Properties predicted by machine learning for known or invented materials.

## Ca<sub>2</sub>SeS (space group P4/mmm, #123)
ML-GW (G0W0@r²SCAN) results
estimated energy gap: 4.16 eV

## Cs<sub>6</sub>Mg<sub>4</sub>Zn<sub>2</sub>Se<sub>2</sub>O<sub>7</sub> (space group P-3m1, #164)
ML-HSE06 results
estimated energy gap: 2.96 eV

## GaTiO<sub>3</sub> (space group Amm2, #38)
ML-QSGW results
estimated energy gap: 4.71 eV

## ScCl<sub>4</sub> (space group Fdd2, #43)
ML-HSE06 results
estimated energy gap: 3.73 eV

## Ba2Ta2O7 (space group Immm)
ML-HSE06 results
estimated energy gap: 4.00 eV

## YMgAlGeO6 (space group P-1)
ML-HSE06 results
estimated energy gap: 5.81 eV

## LiBSeS (space group C2/m, #12)
ML-HSE06 results
estimated energy gap: 2.91 eV

## Cd<sub>2</sub>Hg<sub>2</sub>Te<sub>3</sub>S (space group Pbca, #61)
ML-HSE06 results
estimated energy gap: 0.98 eV

## Bi2SiO4(CO3) (space group P21)
ML-HSE06 results
estimated energy gap: 4.55 eV

## YbPdF<sub>6</sub> (space group R-3, #148)
ML-HSE06 results
estimated energy gap: 2.40 eV

## Ca2BP2Br (space group R-3m)
ML-HSE06 results
estimated energy gap: 2.40 eV

## LiBaNpF<sub>8</sub> (space group I-4, #82)
ML-HSE06 results
estimated energy gap: 3.21 eV

## Ba<sub>3</sub>AlS<sub>2</sub> (space group Pma2, #28)
ML-HSE06 results
estimated energy gap: 0.00 eV

## Mg<sub>3</sub>Bi<sub>2</sub>O (space group P-1, #2)
ML-HSE06 results
estimated energy gap: 0.00 eV

## Tl2Ni3F8 (space group R-3m)
ML-HSE06 results
estimated energy gap: 4.72 eV

## CsBa<sub>2</sub>AlO<sub>4</sub> (space group P2<sub>1</sub>3, #198)
ML-DD-r²SCANH results
estimated energy gap: 6.30 eV

## NiCu<sub>4</sub>Au<sub>5</sub> (space group P4/mmm, #123)
ML-HSE06 results
estimated energy gap: 0.00 eV

## KMgHF2 (space group P1)
ML-HSE06 results
estimated energy gap: 6.48 eV

## NaBe<sub>2</sub>Ni<sub>7</sub>ScAl<sub>12</sub>O<sub>36</sub> (space group P-6, #174)
ML-HSE06 results
estimated energy gap: 2.70 eV

## Sr<sub>5</sub>Ti<sub>2</sub>N<sub>6</sub> (space group C2/c, #15)
ML-HSE06 results
estimated energy gap: 2.71 eV

## Ba<sub>2</sub>Sr<sub>2</sub>Sc<sub>3</sub>ZnMo<sub>4</sub>O<sub>13</sub> (space group Imm2, #44)
ML-HSE06 results
estimated energy gap: 0.83 eV

## MgHg<sub>4</sub>Te<sub>5</sub> (space group I-4, #82)
ML-HSE06 results
estimated energy gap: 0.58 eV

## TlCaInCl<sub>6</sub> (space group P-31c, #163)
ML-HSE06 results
estimated energy gap: 4.26 eV

## lanthanum gallium garnet (La<sub>3</sub>Ga<sub>5</sub>O<sub>12</sub>) (space group Ia-3d, #230)
ML-DD-r²SCANH with spin-orbit coupling results
estimated energy gap: 5.99 eV